A fitted model's guesses (not first-principles results)

With ML-r2SCAN+U, we obtain for Ni2Mo2SiO10 (Cc) a largest atomic moment of 1.68 μB.
With ML-r2SCAN+U, we obtain for wakefieldite (yttrium vanadate) an elastic constant (C13) of 95 GPa.
With ML-r2SCAN+rVV10, we obtain for Ca$_{3}$InBi$_{2}$C (Immm) an elastic constant (C13) of 26 GPa.